Predictions of a model fitted to DFT for possibly hypothetical materials (not simulated directly):

ML-r²SCAN+rVV10 run on Ag6 N3 Sb3 Y4 (P4_2/mcm, No. 132) finished: formation energy = -0.84 eV per atom